Output of a DFT surrogate for possibly hypothetical materials (not first-principles results).

* amorphous Ge27Sb14Te59: ML-r²SCAN+rVV10 (remark: a learned potential made the glass) Young modulus 23.3 GPa
* hafnium silicate with a NiTc metal gate: ML-r2SCAN (remark: a learned potential made the glass; this method failed a lab check) gate electrode EWF 4.50 eV
* KMnSn3O8 [P4/mmm], Mn migration by the interstitial mechanism, charge: 2, path: the easiest: ML-HSE06 on a learned potential's paths migration barrier Em 1.45 eV
* BiSrO2F [Imma]: ML-r²SCAN+rVV10 G-modulus 21.5 GPa
* SnWO4 [Pnma], (101) surface: ML-r2SCAN surface energy γ 0.21 J/m²
* rhenium(0001) on silica(0001) (quartz type): ML-r²SCAN+rVV10 with HSE06 band edges ΦBn 2.69 eV
* TiMo2N2 [No. 166], neutral Va_N, nitrogen chemical potential at its upper limit: ML-r2SCAN formation enthalpy 1.80 eV
* amorphous Sc88Ta12 oxide: ML-r2SCAN (remark: a learned potential made the glass) DC dielectric constant 21.2
* amorphous Si-W-O-N (cation ratio Si:W = 66:34, N/(N+O) = 0.32): ML-r2SCAN (remark: a learned potential made the glass) formation energy -2.06 eV per atom
* YPd5Al [C2/m]: ML-r2SCAN predicted bandgap energy 0.00 eV
* La impurity in Ta at T = 550 K: ML-r2SCAN GB segregation free energy -1.35 eV
* rhombohedral AgScO2(01-12)/tetragonal lanthanum copper oxyselenide (101) interface: ML-r²SCAN+rVV10 (remark: this method failed a lab check) work of separation per unit area 0.99 J/m²
* DyClF2 [No. 11]: ML-r2SCAN average electron effective mass 1.65 mₑ
* MgGa4O7 (31-1) [No. 15]: ML-r2SCAN surface energy γ 1.22 J/m²
* amorphous Sn47Pt40Cu6B7: ML-r2SCAN (remark: a learned potential made the glass) density 10.72 g/cm3
* SrGd4O8 [C2/m], at 300 K: ML-r²SCAN+U isotopically pure κph 4.6 W/(m K)
* elemental iron [No. 229], dilute Ga impurity: ML-r2SCAN solution energy referenced to the solute's elemental chemical potential -0.40 eV
* Cu3P4S3Br3 [No. 62], O_Br: ML-r²SCAN with HSE06 band edges (remark: further charges may be stable) (0/-) acceptor level above the valence band 1.26 eV
* Te [P3121], O on Te's site: ML-r²SCAN+rVV10 with HSE06 band edges (remark: further charges may be stable) (0/-) acceptor level above the valence band 0.38 eV
* Hf2Mg (10-10) [No. 194]: ML-r2SCAN surface energy γ 1.58 J/m²
* cubic zinc thioaluminate (100)/cubic gadolinium stannate (110) interface: ML-r²SCAN+rVV10 (remark: this method failed a lab check) work of separation per unit area 1.32 J/m²
* Cu2Mn3Se4 [No. 33]: ML-r²SCAN+rVV10 G-modulus 18.4 GPa
* AgMg2InTe4 [I-42m], Y on Ag's site: ML-HSE06 (remark: further charges may be stable) (+/0) donor level above the valence band 1.84 eV
* Ba5SiBi2 [No. 62], Ga_Bi: ML-HSE06 (remark: further charges may be stable) (0/-) acceptor level above the valence band 0.42 eV